Please note that all values here are machine-learned estimates of the indicated method's results, not actual calculations or measurements. Some random noise has been added.

The value we adopt for the estimated HSE06 defect-pair binding energy (all species neutral, positive for attraction) of the Sb_O substitutional defect with one Cr atom in an interstitial position as its nearest neighbour in TiO2 (I41/amd) is about 1.2 eV.
The predicted neutral-pair binding energy for Ti occupying one Si site and an extra Au atom between lattice sites side by side in Si (Fd-3m), using estimated HSE06, is 2.8 eV.
The estimated HSE06 complex binding energy (sum of the two neutral formation energies minus that of the neutral pair) for one Sb atom in place of a host O atom and an interstitial Al atom in adjacent positions in the hexagonal La2O3 lattice is about 3.7 eV.
Here the pair binding energy (energy of the isolated neutral defects minus that of the neutral pair) for the Al-on-Si substitution paired with a single Zr atom replacing Si at nearest-neighbour distance in 3C-SiC is given by estimated HSE06 as about 0.3 eV.
Our estimated r2SCAN estimate of the dopant segregation energy (positive if the dopant prefers the semiconductor interior to every interface site) for the Ru_i defect at the boundary between Si(111) and a film of Ta2AlC (remark: an idealized interface) is -3.50 eV.
Evaluating the energy of segregation (dopant at the optimal interface site minus dopant in the semiconductor) for an interstitial Ta atom at the interface between Rh2Si and Si(111) (remark: an idealized interface) with estimated r2SCAN gives about -3.2 eV.
In the case of a pair of adjacent defects in germanium comprising Cr at an interstitial site and P occupying one Ge site, the binding energy (energy released when two neutral defects form a neutral pair) from estimated HSE06 is 0.70 eV.
If you need the work of separation (relaxed separated slabs minus the joined interface, per unit area, with the impurity on its preferred side) for Fe(110) on CuAl2-type Ni2B(101) with an amount of B equivalent to 0.59 ML where the two meet (remark: this method has passed no lab check, and failed one on pairs that react), estimated r2SCAN+rVV10 gives 4.4 J/m².
